Surrogate-model predictions

Compound; Theory; Remark; Result
P63mc MoN(10-11) on Pnma Ni2Ge(101); estimated r²SCAN+rVV10; -; work of separation (WoS) 3.31 J/m²
P63/mmc K3As(0001) on P3121 GaAsO4(0001); estimated r²SCAN+rVV10; -; work of separation (WoS) 2.19 J/m²
Mo₂C(110)–CuZn(110) interface; estimated r²SCAN+rVV10; this method has passed no lab check, and failed one on pairs that react; interfacial cleavage energy 3.24 J/m²
I-43d Cu15Si4(100) on Fm-3m CaSe(100); estimated r²SCAN+rVV10; this method failed a lab check: work of separation; work of separation (WoS) 0.93 J/m²
monoclinic HfO₂(111)/HgCdTe₂(100) [zincblende (110)]; estimated r²SCAN+rVV10; -; work of separation (WoS) 0.43 J/m²
Fm-3m DyH2(111) on P63/mcm Ti5Si3(0001); estimated r²SCAN+rVV10; -; work of separation (WoS) 2.16 J/m²
Ag(100)/WSi₂(101); estimated r²SCAN+rVV10; -; work of separation (WoS) 2.27 J/m²
Pm-3m VIr3(100) on Fm-3m ThO2(110); estimated r²SCAN+rVV10; this method failed a lab check: work of separation; work of separation (WoS) 2.05 J/m²
Bi₂Ir₂O₇(110)/TbHg(110); estimated r²SCAN+rVV10; -; work of separation (WoS) 4.12 J/m²
Hf₅Si₃(101̄0)/TiNb₃O₆(101̄1); estimated r²SCAN+rVV10; this method failed a lab check: work of separation; work of separation (WoS) 2.63 J/m²
P-3m1 ZrTe2(0001) on Pnma BaCu2S2(101); estimated r²SCAN+rVV10; this method failed a lab check: work of separation; work of separation (WoS) 0.51 J/m²
Ti₂O(0001)/Pd₃Sn(111); estimated r²SCAN+rVV10; -; work of separation (WoS) 4.69 J/m²
TiGa₃(101)/Rh(110); estimated r²SCAN+rVV10; -; work of separation (WoS) 4.96 J/m²
ThRh₃(100)/NiSi(111); estimated r²SCAN+rVV10; -; work of separation (WoS) 5.25 J/m²
ScNi₂(100)/Ba₂ZnN₂(001); estimated r²SCAN+rVV10; this method failed a lab check: work of separation; work of separation (WoS) 2.03 J/m²
NbFeSb(110)/SrMg₂Bi₂(0001); estimated r²SCAN+rVV10; -; work of separation (WoS) 1.4 J/m²
TiSe₂(0001)/Hf(101̄1); estimated r²SCAN+rVV10; -; work of separation (WoS) 2.6 J/m²
Fm-3m YB12(111) on P6/mmm FeSn(10-10); estimated r²SCAN+rVV10; -; work of separation (WoS) 3.43 J/m²
FeCo(110)/Au(111); estimated r²SCAN+rVV10; -; work of separation (WoS) 3.32 J/m²
LuRh₂(100)/LiGa(111); estimated r²SCAN+rVV10; -; work of separation (WoS) 2.65 J/m²
CuSe₂(010)/Zr₂Ni(211); estimated r²SCAN+rVV10; -; work of separation (WoS) 4.18 J/m²
ZrRh₃(100)/Ca₃Ti₂O₇(100); estimated r²SCAN+rVV10; this method failed a lab check: work of separation; work of separation (WoS) 2.34 J/m²
B₆P(011̄2)/CaNb₂O₄(010); estimated r²SCAN+rVV10; -; work of separation (WoS) 1.31 J/m²
Fe₂B(211)/TiRe(100); estimated r²SCAN+rVV10; -; work of separation (WoS) 4.82 J/m²